Calculated results with some random noise added

Calculations on a single B atom replacing Al next to Hf substituting for Al in 2H-AlN with approximate HSE06 yield a binding energy at E_F = the conduction band's bottom of 0.78 eV.
With approximate HSE06, we obtain for Al occupying one Ga site as a nearest neighbour of Ga at an interstitial site in wurtzite GaN (remark: the host may rearrange around Al_Ga–Ga_i(+1)) a binding energy (positive if they attract) (between neutral defects) of 0.25 eV.
With approximate HSE06, we obtain for Si on the C sublattice paired with the N-on-C substitution at nearest-neighbour distance in 4H-SiC a binding energy when E_F lies at the conduction band's bottom of 0.17 eV.
Calculations on N on O's site next to a vacancy of Sc in bixbyite Sc2O3 with approximate HSE06 yield a position of the -3/-4 level above the VBM of 3.88 eV.
Calculations on the H_i defect with the Ge vacancy as its nearest neighbour in zinc-blende SiGe in F-43m (an ordered alloy) with approximate HSE06 (remark: v_Ge–H_i(+1) can rearrange into a lower defect; v_Ge–H_i(0) can rearrange into a lower defect; at or just beyond a band edge in HSE06) yield a distance of the +1/0 level below the conduction band of 1.24 eV.
Calculations on the nearest-neighbour configuration of one Hf atom in place of a host Al atom and a single Al vacancy in θ-Al2O3 with approximate HSE06 (remark: v_Al(-3) may not be converged) yield a binding energy of the pair in charge state -2 of 1.29 eV.
Calculations on a Si_Ge substitution beside a nitrogen atom occupying an oxygen site in rutile GeO2 in P42/mnm with approximate HSE06 (remark: N_O–Si_Ge(+5) may not be converged; N_O–Si_Ge(+4) has rearranged away from the named sites) yield a transition level below conduction band (+5/+4) of 3.26 eV.
With approximate HSE06, we obtain for carbon in place of one oxygen atom in β-Ga2O3 in C2/m a transition level for +4/0 relative to the VBM of 2.14 eV.
Calculations on P on Si's site next to P on Si's site in HfSiO4 in I41/amd with approximate HSE06 (remark: some electrons of P_Si–P_Si(-4) may be the host's own; P_Si–P_Si(-4) may not be converged; some electrons of P_Si–P_Si(-6) may be the host's own; P_Si–P_Si(-6) may not be converged; the host may rearrange around P_Si–P_Si(-6)) yield a -4/-6 level, VBM-referenced of 6.58 eV.
Calculations on La migration by the vacancy mechanism in ZrO2 in P21/c (monoclinic, on Zr's site, paired with a vacancy of Zr, charge -5) with approximate r2SCAN yield a kinetic barrier to long-range diffusion (along [0 0 1]) of 2.42 eV.
Calculations on the first-neighbour pair formed by a vacancy left by a missing O atom and the F_O substitutional defect in MgO in Fm-3m with approximate HSE06 (remark: at or just beyond a band edge in HSE06) yield a +1/0 thermodynamic level below the CBM of 0.36 eV.
With approximate HSE06, we obtain for an O interstitial beside an O atom at an interstitial site in bixbyite Y2O3 (remark: O_i–O_i(-4) is lower with its parts further apart) a complex binding energy for total charge -4 of -1.5 eV.
Calculations on the As-on-Si substitution as a nearest neighbour of substitutional Al on the Si site in diamond cubic Si in Fd-3m with approximate HSE06 yield a binding energy in the neutral charge state of 2.4 eV.
Calculations on a nearest-neighbor pair of a V_As vacancy and Zn substituting for Ga in cubic GaAs with approximate HSE06 (remark: the host may rearrange around Zn_Ga–v_As(-2)) yield a ε(0/-2) referenced to the valence band edge of 1.11 eV.
With approximate HSE06, we obtain for Sc occupying one Hf site directly beside one Y atom in place of a host Hf atom in monoclinic HfO2 a binding energy for all-neutral constituents of 0.74 eV.
Calculations on a nearest-neighbor pair of tungsten on the hafnium site and magnesium replacing a hafnium atom in HfZrO4 in Pc (an ordered alloy) with approximate HSE06 yield a +1/0 level relative to the VBM of 1 eV.
With approximate r2SCAN, we obtain for Zn_i^+2 in SnO2 (rutile) (remark: The lowest form's or the saddle's largest moves, in the smaller cell and then in HSE06, add up to over 0.8 Å, so HSE06's value is less sure) an activation energy for migration (along [0 0 1]) of 0.03 eV.
With approximate HSE06, we obtain for strontium replacing a lanthanum atom beside calcium substituting for lanthanum in rhombohedral LaAlO3 a pair binding energy (Ca_La(-1) + Sr_La(-1) → Ca_La–Sr_La(-2)) of -0.23 eV.
Calculations on the first-neighbour pair formed by one N atom in place of a host O atom and Al on the La sublattice in hexagonal La2O3 in P-3m1 with approximate HSE06 (remark: the host may rearrange around Al_La–N_O(+7); Al_La–N_O(+7) may not be converged; the host may rearrange around N_O(+7); N_O(+7) may not be converged) yield a binding energy (positive if they attract) (Al_La(0) + N_O(+7) → Al_La–N_O(+7)) of 1.83 eV.
Calculations on the first-neighbour pair formed by a single Be atom replacing Ga and a vacancy left by a missing As atom in In0.5Ga0.5As, with In and Ga in alternate (001) planes (the real alloy is mostly random) with approximate HSE06 yield a neutral-state association energy of 1.47 eV.
With approximate HSE06, we obtain for Li on Zn's site next to a vacancy of O in crystalline InGaZnO4, with Ga and Zn ordered in rows a E_B (neutral) of 2.59 eV.
With approximate r2SCAN, we obtain for Sc on Be moving with a neighbouring V_Be in the -1 charge state in BeO in P63mc (wurtzite) a kinetic barrier to long-range diffusion (within the (0 0 1) plane) of 2.04 eV.
With approximate r2SCAN, we obtain for interstitial Sb atoms carrying total charge +5 in bixbyite In2O3 (remark: In r2SCAN a form with the displaced host atom further from the guest, or the host further rearranged, lies up to 1.4 eV below the lowest compact form) a migration barrier (in all three dimensions) of 1.8 eV.
Calculations on Sn atom at an interstitial site in charge state 0 in bulk hexagonal BN (unpaired electrons: 2) with approximate r2SCAN yield a kinetic barrier to long-range diffusion (within the (0 0 1) plane) of 0.24 eV.
With approximate HSE06, we obtain for a vacancy on the cadmium site paired with a missing tellurium atom in cubic CdTe a fixed-charge binding energy (q = +2) of 0.4 eV.
With approximate HSE06, we obtain for an O vacancy next to a missing Zn atom in zincite (ZnO) (remark: at or just beyond a band edge in HSE06) a 0/-2 level, VBM-referenced of 3.09 eV.
Calculations on Co_Ir–V_Ir pair in fcc Ir with approximate r2SCAN yield a hopping barrier for long-range diffusion (in all three dimensions) of 2.06 eV.
Calculations on Cu_Ta + V_Ta complex in WC-type TaN with approximate r2SCAN (remark: 2 of the search's elastic bands or relaxations gave no result, which could hide a lower path) yield an activation energy for migration (within the (0 0 1) plane) of 2.67 eV.
Calculations on Al on Ge's site next to Sb on Ge's site in diamond-cubic Ge in Fd-3m with approximate HSE06 yield a binding energy evaluated at the valence band's top of 0.53 eV.
Calculations on substitutional Al on the Zn site as a nearest neighbour of Na at a site normally held by Zn in zinc-blende ZnS with approximate HSE06 yield a binding energy with the Fermi level at the conduction band's bottom of 0.55 eV.
Calculations on the Zn_Ni-V_Ni pair in NiSi (orthorhombic) with approximate r2SCAN yield a hopping barrier for long-range diffusion (along [0 1 0]) of 2.22 eV.
Calculations on one Zr atom in place of a host Si atom paired with the Sn-on-Si substitution at nearest-neighbour distance in alpha-quartz SiO2 with approximate HSE06 (remark: the host may rearrange around Sn_Si–Zr_Si(-1)) yield an energy gain upon Sn_Si(-1) + Zr_Si(0) → Sn_Si–Zr_Si(-1) of -0.16 eV.